Output of a DFT surrogate (not first-principles results):

Task: estimate the ML-r2SCAN+rVV10 result for ZnO (10-10) with a fcc Co (111) overlayer (remark: this method failed a lab check).
Answer: ideal work of separation 1.90 J/m²

Task: estimate the ML-r2SCAN with HSE06 band edges result for Sc substituting for Ca in Zn3Ca3Te2O12 garnet (remark: further charges may be stable).
Answer: acceptor ionization energy (0/-1) 4.10 eV

Task: estimate the ML-r2SCAN+rVV10 result for Be6BPO4N4 [Pmn2_1].
Answer: hole effective mass 1.26 m_e

Q: What does ML-DFT-r2SCAN give for RuSn deposited on a-Al2O3 (remark: a learned potential made the glass)?
A: The ideal work of separation with unrelaxed surfaces is 0.32 J/m².

Q: What does ML-r2SCAN+rVV10 give for TlNa3K2I6 [C2/m]?
A: The effective mass of electrons is 0.64 m_e.

Task: estimate the ML-DFT-r2SCAN result for lanthanum indate [P2_1/m].
Answer: optical dielectric constant calculated with r2SCAN 3.97

Task: estimate the ML-DFT-r2SCAN result for Mg2Si9Ge6 [P2_1].
Answer: average lattice thermal conductivity κL at 300 K without isotope scattering (Boltzmann transport equation, r2SCAN) 7.3 W m⁻¹ K⁻¹

Task: estimate the ML-DFT-PBEsol result for Ga3Rh2Mn (101) [P4/mmm].
Answer: γ_surf 1.76 J/m²